| compound | symmetry | theory | result |
|---|---|---|---|
| Al4SiC2 | R-3m | ML-r2SCAN, quasi-harmonic to first order | mean linear thermal expansion coefficient at 300 K from r2SCAN 7.9 10⁻⁶/K |
| Y2O(CN2)2 | C2/c | ML-r²SCAN | mean linear CTE at 300 K 9.4 10⁻⁶/K |